compound, symmetry, system, functional, remark, result
"interface of Si with Si1−xGex (x = 0.0625), coherently strained to (110)-oriented GaAs", -, -, ML-HSE06 + SOC, this method failed a lab check, conduction-band offset (second layer minus the first layer) 0.03 eV
In4Pt2LaCa, "Amm2, orthorhombic", -, ML-DFT-r2SCAN, -, estimated band gap 0.00 eV
ZnV2O6, C2/m, at 300 K, ML-DFT-r2SCAN, -, κL (isotopically pure) 3.2 W/m-K
Fe(110)–monolayer WSe2 interface, -, -, ML-r²SCAN+rVV10 with HSE06 band edges, this method failed a lab check, n-type Schottky barrier height 0.79 eV